Surrogate-model predictions for known or invented materials (not first-principles results)

winstanleyite (TiTe3O8) by ML-HSEsol → optical permittivity ε_opt 4.86
orthorhombic YNH3Br3 (space group Pmm2, no. 25) by ML-r2SCAN+rVV10 → mh 1.70 m_e
amorphous B67Si33 oxynitride with 48% N by ML-r²SCAN (remark: a learned potential made the glass) → static dielectric constant ε0 4.73
bilayer CrO2 by ML-r2SCAN+rVV10 (remark: this method failed a lab check) → interfacial work of separation 0.469 J m-2
rhombohedral Ba3As2O8 (space group R-3m, no. 166) by ML-r²SCAN (remark: without LO-TO splitting) → top zone-centre optical mode 845 cm-1
amorphous Zr70Co30 by ML-r²SCAN (remark: a learned potential made the glass) → E_form -0.04 eV/atom
triclinic Al2IBr5 (space group P1, no. 1) by ML-r2SCAN+U+rVV10 → CBM effective mass 0.47 m_e
a-In0.63Ga0.2Si0.17O1.59 by ML-r2SCAN+rVV10 (remark: a learned potential made the glass) → density 5.82 g/cm^3
rhombohedral InF3 (space group R-3c, no. 167) by ML-r2SCAN+U and HSE06 → static k value 5.89
Ba9Ca17MgO27 (space group P3m1) by ML-r²SCAN → modulus of elasticity in shear 53 GPa
monoclinic Sc4CP (space group C2/c, no. 15) by ML-r²SCAN → modulus of elasticity in shear 46.9 GPa
monolayer PdS2 in contact with Ir (100) by ML-r2SCAN+rVV10 with HSE06 band edges (remark: this method failed a lab check) → barrier height ΦBn 0.75 eV